Estimates from a network trained on simulations for materials that may not exist:

glassy Si₀.₆₇Y₀.₂₇Sc₀.₀₆O₁.₀₃₅N₀.₅₃₃ by ML-HSE06 (remark: a learned potential made the glass) → predicted bandgap with tail states 4.47 eV